Task: estimate the ML-r2SCAN+rVV10 result for Ga(010) on VC(110) (rock salt structure).
Answer: vertical distance across the interface 1.75 angstrom

Q: What does ML-r2SCAN+rVV10 give for Os(0001) on S-ended Ti2SC(0001) (211 MAX structure)?
A: The vertical distance across the interface is 2.11 angstrom.

Q: What does ML-r2SCAN+rVV10 give for NiAl(110) on ScB2(10−11) (aluminium diboride structure)?
A: The vertical distance across the interface is 1.82 angstrom.

Task: estimate the ML-r2SCAN+rVV10 result for V(110) on top of Sr-terminated orthorhombic perovskite-structured SrZrO3(101).
Answer: vertical distance across the interface 2.38 angstrom

Q: What does ML-r2SCAN+rVV10 give for Co(0001) on top of monoclinic tungsten trioxide-structured WO3(−101)?
A: The vertical distance across the interface is 1.38 angstrom.

Q: What does ML-r2SCAN+rVV10 give for CuAu(101) on top of orthorhombic perovskite-structured NaTaO3(010)?
A: The vertical distance across the interface is 2.24 angstrom.

Q: What does ML-r2SCAN+rVV10 give for Mo(110) on top of rock salt-structured CaO(001)?
A: The vertical distance across the interface is 2.50 angstrom.

Q: What does ML-r2SCAN+rVV10 give for Cd(0001) on Mo2N(100) (anti-anatase structure)?
A: The vertical distance across the interface is 2.48 angstrom.

Q: What does ML-r2SCAN+rVV10 give for Os(0001) on top of β-NaFeO2-structured LiGaO2(010)?
A: The vertical distance across the interface is 2.04 angstrom.

Q: What does ML-r2SCAN+rVV10 give for AgMg(110) on NiSi2(110) (fluorite structure)?
A: The vertical distance across the interface is 2.21 angstrom.

Q: What does ML-r2SCAN+rVV10 give for Sb(0001) on Ni2Si(101) (Co2Si structure)?
A: The vertical distance across the interface is 1.87 angstrom.

Q: What does ML-r2SCAN+rVV10 give for Cu3Au(111) on top of α-MoB-structured MoB(110)?
A: The vertical distance across the interface is 1.66 angstrom.

Task: estimate the ML-r2SCAN+rVV10 result for Rh(001) on Ta2C(0001) (anti-CdI2 structure).
Answer: vertical distance across the interface 2.09 angstrom

Task: estimate the ML-r2SCAN+rVV10 result for Pb(001) on MgWO4(010) (wolframite structure).
Answer: vertical distance across the interface 2.97 angstrom

Task: estimate the ML-r2SCAN+rVV10 result for Zn(0001) on top of CuAl2-structured Ni2B(112).
Answer: vertical distance across the interface 1.47 angstrom

Q: What does ML-r2SCAN+rVV10 give for RuAl(110) on top of scheelite-structured PbWO4(001)?
A: The vertical distance across the interface is 1.70 angstrom.

Task: estimate the ML-r2SCAN+rVV10 result for Au(111) on top of β-NaFeO2-structured MgSiN2(100).
Answer: vertical distance across the interface 2.23 angstrom

Task: estimate the ML-r2SCAN+rVV10 result for NiAl(110) on top of baryte-structured BaSO4(100).
Answer: vertical distance across the interface 2.09 angstrom

Task: estimate the ML-r2SCAN+rVV10 result for Cu(001) on top of B-terminated aluminium diboride-structured AlB2(0001).
Answer: vertical distance across the interface 1.77 angstrom

Q: What does ML-r2SCAN+rVV10 give for Nb(110) on top of TaN(110) (rock salt type)?
A: The vertical distance across the interface is 1.95 angstrom.

Task: estimate the ML-r2SCAN+rVV10 result for Ru(0001) on KBr(110) (rock salt structure).
Answer: vertical distance across the interface 2.69 angstrom

Q: What does ML-r2SCAN+rVV10 give for Rh(001) on top of S-terminated 211 MAX-structured Ti2SC(0001)?
A: The vertical distance across the interface is 1.90 angstrom.

Task: estimate the ML-r2SCAN+rVV10 result for Re(0001) on Si-ended RuSi(111) (caesium chloride structure).
Answer: vertical distance across the interface 1.89 angstrom

Q: What does ML-r2SCAN+rVV10 give for Ag(111) on Zr-ended ZrB2(0001) (aluminium diboride structure)?
A: The vertical distance across the interface is 2.55 angstrom.

Task: estimate the ML-r2SCAN+rVV10 result for Ir(111) on top of tungsten carbide-structured MoC(10−10).
Answer: vertical distance across the interface 1.71 angstrom

Q: What does ML-r2SCAN+rVV10 give for Sb(0001) on top of Ti-terminated 211 MAX-structured Ti2AlC(0001)?
A: The vertical distance across the interface is 2.31 angstrom.

Task: estimate the ML-r2SCAN+rVV10 result for Pt(111) on WSi2(101) (molybdenum disilicide structure).
Answer: vertical distance across the interface 1.76 angstrom

Task: estimate the ML-r2SCAN+rVV10 result for Ag(111) on top of scheelite-structured LiYF4(112).
Answer: vertical distance across the interface 2.38 angstrom

Q: What does ML-r2SCAN+rVV10 give for Ni(001) on ZnF2(110) (rutile structure)?
A: The vertical distance across the interface is 1.74 angstrom.

Task: estimate the ML-r2SCAN+rVV10 result for Sr(001) on WSi2(110) (molybdenum disilicide structure).
Answer: vertical distance across the interface 2.57 angstrom

Task: estimate the ML-r2SCAN+rVV10 result for Zn(0001) on top of Al2O3(11−20) (corundum type).
Answer: vertical distance across the interface 2.30 angstrom

Task: estimate the ML-r2SCAN+rVV10 result for Ta(110) on top of TaN-terminated ε-Fe2N-structured Ta2N(−12−11).
Answer: vertical distance across the interface 2.26 angstrom